Rough figures, taken from calculations and perturbed at random.

Based on approximate DFT (r2SCAN), the lowest energy found at a separation of 4.44 Å relative to the nearest-neighbor pair (charge state -2) for the complex formed by a substitutional Se impurity at the S site and a substitutional C impurity at the S site in 2H-molybdenum(IV) sulfide (P63/mmc, no. 194) (remark: C_S–Se_S(-2) has its parts in two layers) is estimated at 0.1 eV.
The approximate DFT (r2SCAN) functional places the lowest energy found at a separation of 3.42 Å relative to the nearest-neighbor pair (charge state -1) for the complex formed by a substitutional N impurity at the O site and a substitutional Hf impurity at the Ge site in hexagonal germanium oxide at -1.12 eV.
Turning to Be on B's site next to S on N's site in BN (F-43m), the approximate DFT (r2SCAN) lowest energy found at a separation of 2.99 Å relative to the nearest-neighbor pair (charge state 0) amounts to about 0.13 eV.
The approximate DFT (r2SCAN) data give the lowest energy found at a separation of 4.36 Å relative to the nearest-neighbor pair (charge state 0) for the complex formed by a substitutional P impurity at the C site and a substitutional B impurity at the C site in 4H-carborundum (P63mc, no. 186) as about 0.25 eV.
Checked the approximate DFT (r2SCAN) lowest energy found at a separation of 3.73 Å relative to the nearest-neighbor pair (charge state +1) for In on Ga's site next to O on N's site in wurtzite GaN (P63mc) and got 0.20 eV.
In the case of the complex formed by a substitutional W impurity at the Hf site and a substitutional La impurity at the Hf site in monoclinic hafnium dioxide (P21/c, no. 14), the lowest energy found at a separation of 4.54 Å relative to the nearest-neighbor pair (charge state +1) from approximate DFT (r2SCAN) is about 0.7 eV.
For the complex formed by a substitutional In impurity at the Ga site and a substitutional Cd impurity at the Ga site in hexagonal gallium(III) nitride, we find the approximate DFT (r2SCAN) lowest energy found at a separation of 4.5 Å relative to the nearest-neighbor pair (charge state -1) to be about -0.14 eV.
Checked the approximate DFT (r2SCAN) lowest energy found at a separation of 4.54 Å relative to the nearest-neighbor pair (charge state -4) for the complex formed by a substitutional Sr impurity at the Hf site and a substitutional Sr impurity at the Hf site in baddeleyite-type hafnium dioxide and got about -0.09 eV.
[approximate DFT (r2SCAN)] The lowest energy found at a separation of 4.94 Å relative to the nearest-neighbor pair (charge state -3) for F on O's site next to a vacancy of Hf in HfO2 (Pca21) (remark: F_O–v_Hf can rearrange into a lower defect) is about 0.81 eV.
This section concerns the complex formed by a substitutional C impurity at the P site and a substitutional C impurity at the P site in ZB indium(III) phosphide, whose lowest energy found at a separation of 5.91 Å relative to the nearest-neighbor pair (charge state -2) in approximate DFT (r2SCAN) is -0.09 eV.
We consider the complex formed by a substitutional Zr impurity at the Hf site and a substitutional Ba impurity at the Hf site in monoclinic hafnium dioxide (P21/c, no. 14), for which the approximate DFT (r2SCAN) lowest energy found at a separation of 4.54 Å relative to the nearest-neighbor pair (charge state -2) is 0.1 eV.
